Machine-learning estimates for known or invented materials:

We ran ML-r²SCAN+rVV10 on amorphous Si72Co18Y10 oxynitride with 24% N (remark: a learned potential made the glass) and found that its Young's modulus of elasticity is 104 GPa.